Estimated by a model fitted to DFT

We ran ML-predicted r2SCAN+rVV10 on R-3 YI3 (0001) on top of P6_3/mmc GaSe (0001) and found that its interfacial work of separation is 0.2 J m⁻².
We ran ML-predicted r2SCAN+rVV10 on I4/mmm WSi2 (110) on top of Pnma Ru2Si (001) and found that its interfacial work of separation is 4.1 J m⁻².
We ran ML-predicted r2SCAN+rVV10 on Fd-3m HfMo2 (100) on top of Im-3m Li (100) and found that its interfacial work of separation is 2.2 J m⁻².
We ran ML-predicted r2SCAN+rVV10 on P6_222 NbGe2 (10-10) on top of P2_13 PtAl (100) and found that its interfacial work of separation is 2.4 J m⁻².
We ran ML-predicted r2SCAN+rVV10 on Fm-3m Pd (100) on top of I4_1md NbP (101) and found that its interfacial work of separation is 4.1 J m⁻².
When P-6m2 NbN (10-11) on top of Fm-3m Al (100) is calculated with ML-predicted r2SCAN+rVV10, the interfacial work of separation is 3.2 J m⁻².
We ran ML-predicted r2SCAN+rVV10 on P4_2/mnm RuO2 (100) on top of P6/mmm NbB2 (10-11) and found that its interfacial work of separation is 3.1 J m⁻².
We ran ML-predicted r2SCAN+rVV10 on Cmce BaB2Se6 (001) on top of Pm-3m PbTiO3 (110) and found that its interfacial work of separation is 0.5 J m⁻².
When Fm-3m Mg2Ge (110) on top of I-42d CuInS2 (110) is calculated with ML-predicted r2SCAN+rVV10, the interfacial work of separation is 1.1 J m⁻².
When R-3 CaSnO3 (10-14) on top of Cmcm InPO4 (001) is calculated with ML-predicted r2SCAN+rVV10, the interfacial work of separation is 1.7 J m⁻².
We ran ML-predicted r2SCAN+rVV10 on Cmcm Ta3N5 (001) on top of P6_3/mmc LiNbO2 (0001) and found that its interfacial work of separation is 1.9 J m⁻².
When P-6m2 WC (10-11) on top of Immm Rb2PtS2 (011) is calculated with ML-predicted r2SCAN+rVV10 (remark: this method failed a lab check: work of separation), the interfacial work of separation is 0.9 J m⁻².
When I-4 Zr3Te (110) on top of R-3m CdCN2 (01-12) is calculated with ML-predicted r2SCAN+rVV10 (remark: this method failed a lab check: work of separation), the interfacial work of separation is 2.7 J m⁻².
We ran ML-predicted r2SCAN+rVV10 on a Ce (111)/C49-type TiSi2 (111) stack (remark: this method has passed no lab check, and failed one on pairs that react) and found that its interfacial work of separation is 2.9 J m⁻².
When I4/mcm W2B (211) on top of F-43m CuI (110) is calculated with ML-predicted r2SCAN+rVV10 (remark: this method failed a lab check: work of separation), the interfacial work of separation is 1.6 J m⁻².
We ran ML-predicted r2SCAN+rVV10 on P6_3/mmc Zn (0001) on top of F-43m AlAs (110) (remark: this method failed a lab check: work of separation) and found that its interfacial work of separation is 0.7 J m⁻².
When I4/mcm Ni2B (101) on top of P-31m CdAs2O6 (10-11) is calculated with ML-predicted r2SCAN+rVV10 (remark: this method failed a lab check: work of separation), the interfacial work of separation is 1.7 J m⁻².
We ran ML-predicted r2SCAN+rVV10 on I4/mmm Ca4Bi2O(001) on Fm-3m Rb2S(111) and found that its interfacial work of separation is 0.4 J m⁻².
We ran ML-predicted r2SCAN+rVV10 on Fm-3m Ir2P (111) on top of Fm-3m Ag (110) and found that its interfacial work of separation is 2.3 J m⁻².
When Pm-3n Nb3Ge (110) on top of Fd-3m C (100) is calculated with ML-predicted r2SCAN+rVV10 (remark: this method failed a lab check: work of separation), the interfacial work of separation is 4.5 J m⁻².
When P6/mmm TaB2 (10-11) on top of C2/m CuAl (11-2) is calculated with ML-predicted r2SCAN+rVV10, the interfacial work of separation is 2.6 J m⁻².
We ran ML-predicted r2SCAN+rVV10 on Pm-3m SrZrO3 (100) on top of P-3m1 SrZn2P2 (10-11) and found that its interfacial work of separation is 1.2 J m⁻².
When Cmce CoGe2 (110) on top of R3m MoS2 (0001) is calculated with ML-predicted r2SCAN+rVV10 (remark: this method failed a lab check: work of separation), the interfacial work of separation is 0.8 J m⁻².
We ran ML-predicted r2SCAN+rVV10 on I4/mcm Ta2B (001) on top of Im-3m Li (110) and found that its interfacial work of separation is 2.3 J m⁻².
When Pm-3m LaCd (111) on top of P-3m1 Ag2BaS2 (0001) is calculated with ML-predicted r2SCAN+rVV10 (remark: this method failed a lab check: work of separation), the interfacial work of separation is 2.2 J m⁻².
We ran ML-predicted r2SCAN+rVV10 on Pbcn AlTaO4(010) on Pnma PbCl2(100) and found that its interfacial work of separation is 0.5 J m⁻².
When I-42d SiO2 (001) on top of P-3m1 SrMg2N2 (10-11) is calculated with ML-predicted r2SCAN+rVV10, the interfacial work of separation is 2.4 J m⁻².
When Pnnm FeSe2 (010) on top of R3m GeTe (11-20) is calculated with ML-predicted r2SCAN+rVV10, the interfacial work of separation is 0.5 J m⁻².
When a Ca (111)/B-terminated ReB2 (0001) stack is calculated with ML-predicted r2SCAN+rVV10 (remark: this method has passed no lab check, and failed one on pairs that react), the interfacial work of separation is 2.7 J m⁻².
When Cm ScAl3N4 (010) [wurtzite (11-20)] on top of Pnma SrZnO2 (001) is calculated with ML-predicted r2SCAN+rVV10, the interfacial work of separation is 1.6 J m⁻².
We ran ML-predicted r2SCAN+rVV10 on a Ti (0001)/ZnTiO3 (10−14) stack (remark: this method failed a lab check: a work of adhesion's change between two substrates) and found that its interfacial work of separation is 3.5 J m⁻².
When C2/m Pt3Si (10-1) on top of P-3m1 Ni2In3 (0001) is calculated with ML-predicted r2SCAN+rVV10, the interfacial work of separation is 2.8 J m⁻².